A fitted model's guesses for possibly hypothetical materials:

Bi2OS2 (space group No. 2), (1 0 -1) slab, from the bulk band edges by ML-HSE06 => valence band maximum below the vacuum level 5.4 eV
AgGeNbO5 (space group No. 15), (1 0 0) slab, from the bulk band edges by ML-r2SCAN => valence band maximum below the vacuum level 6.2 eV
YMo3O6 (space group No. 206), (1 1 1) slab, from the bulk band edges by ML-r²SCAN+U => valence band maximum below the vacuum level 4.8 eV
La7ScAl8O24 (space group No. 221), (2 1 0) slab, from the bulk band edges by ML-r2SCAN => valence band maximum below the vacuum level 5.9 eV
Na2PdI4 (space group No. 130), (1 0 0) slab, from the bulk band edges by ML-HSE06 => valence band maximum below the vacuum level 6.2 eV
SrZnBr4 (space group No. 88), (0 0 1) slab, from the bulk band edges by ML-r²SCAN+rVV10 => valence band maximum below the vacuum level 7.5 eV
C7H5O2I (space group No. 4), (3 0 1) slab, from the bulk band edges by ML-HSE06 => valence band maximum below the vacuum level 6.3 eV
LiFeCl4 (space group No. 14), (1 0 0) slab, from the bulk band edges by ML-r2SCAN => valence band maximum below the vacuum level 8.1 eV